# Learned estimates of DFT results for possibly hypothetical materials

We ran ML-r2SCAN on a learned potential's paths on oxygen vacancy migration in orthorhombic bismuth tantalate (Pnc2, no. 30) (ion charge: -2, path: the easiest) and found that its migration barrier is 0.62 eV. When oxygen vacancy migration in trigonal Sm2O2(GeN2) (P-3m1, no. 164) (ion charge: -2, path: the easiest) is calculated with ML-r2SCAN on a learned potential's paths, the migration barrier is 0.75 eV.